Approximate values: calculated results with some random noise added.

For Mg substituting for Al or Ga at the AlAs/GaAs(001) interface (sheet concentration of 1.56×10¹⁴ atoms/cm²), the partition energy E_part (in AlAs − in GaAs) at the approximate DFT (r2SCAN) level of theory is about 0.08 eV.
Q: What is the approximate hybrid DFT (HSE06) pair binding energy (neutral defects, isolated defects minus complex) for a defect pair of O substituting for P and an In monovacancy in InP (remark: O_P–v_In can rearrange into a lower defect; v_In(0) can rearrange into a lower defect; the host may rearrange around v_In(0); v_In can rearrange into a lower defect)? A: about 2.04 eV.
We consider C migration by the vacancy mechanism in MgO (Fm-3m, rock-salt, on O's site, paired with a vacancy of O, charge 0, unpaired electrons: 2) (remark: If the spin changes on the way, to 0 unpaired electrons, the barrier in r2SCAN could be as low as 3.45 eV; If the spin changes on the way, to 0 unpaired electrons, the barrier in HSE06 could be as low as 3.22 eV), for which the approximate hybrid DFT (HSE06) max. E_TS over solute jumps is 3.48 eV.
Note on a defect pair of Sn substituting for Hf and a H interstitial defect in monoclinic HfO2: metastable (+/0) thermodynamic transition level above the valence band edge with approximate hybrid DFT (HSE06) is about 4.71 eV.
